## AlTe [Pmma]
ML-r²SCAN+rVV10 results
predicted band gap: 1.1 eV

## Mg₂Ti₃O₈ (100) surface [C2/m, #12], from the bulk band edges
ML-r2SCAN results
valence band maximum below the vacuum level: 6.0 eV